Estimates from a network trained on simulations for materials that may not exist (not first-principles results)

Formula, Symmetry, Case, Method, Close anti-site pair energy [eV]
tetragonal zinc silicon diarsenide, I-42d, "Si and Zn on each other's sites, charge: 0", ML-r²SCAN+rVV10, 1.3
rhombohedral Be3C4CaO12, R32, "Ca and Be on each other's sites, charge: 0", ML-r²SCAN, 2.8
tetragonal BaGe2Ir2, P4/nmm, "Ir and Ge on each other's sites, charge: 0", ML-r²SCAN, 1.6
hexagonal Pt3Sn, P63/mmc, "Pt and Sn on each other's sites, charge: 0", ML-r²SCAN, 1.9
tetragonal AlLa2NY, P4/mmm, "Y and Al on each other's sites, charge: 0", ML-r²SCAN, 3.1
Y2BiSe, P63/mmc, "Y and Bi on each other's sites, charge: 0", ML-r²SCAN, 5.6
Zr2Al, I4/mcm, "Zr and Al on each other's sites, charge: 0", ML-r²SCAN, 2.0
calcium ferrite-type strontium scandate, -, "Sc and Sr on each other's sites, charge: 0", ML-r²SCAN, 2.7
hexagonal LaOsP, P-62m, "Os and La on each other's sites, charge: 0", ML-r²SCAN, 5.1
cubic Ag3Bi4La3, I-43d, "Bi and Ag on each other's sites, charge: 0", ML-r²SCAN+rVV10, 3.1
tetragonal GeMnSr, P4/nmm, "Sr and Mn on each other's sites, charge: 0", ML-r²SCAN, 2.9
Mn5SiB2, I4/mcm, "B and Si on each other's sites, charge: 0", ML-r²SCAN, 1.6
Sr7Ir12B12, R-3m, "B and Ir on each other's sites, charge: 0", ML-r²SCAN, 2.6
rhombohedral F6MgPd, R-3, "Mg and Pd on each other's sites, charge: 0", ML-r²SCAN+U, 2.6
tetragonal AuFePdPt, P4mm, "Au and Pt on each other's sites, charge: 0", ML-r²SCAN, 0.2
rhombohedral Al2B2O7Sr, R32, "Al and Sr on each other's sites, charge: 0", ML-r²SCAN, 5.7